Q: What does ML-r2SCAN give for Li5NdW4O16 in I41/a?
A: The elastic stiffness constant C44 is 28.5 GPa.

Q: What does ML-r2SCAN give for Ca3InSn3 in C2/m?
A: The elastic stiffness constant C44 is 19.9 GPa.

Task: estimate the ML-r2SCAN result for Mn3Ni7 in C2/m.
Answer: elastic stiffness constant C44 126.7 GPa

Q: What does ML-r2SCAN give for Rb2Sc9Co3Sn2Te14 in R-3m?
A: The elastic stiffness constant C44 is 24.5 GPa.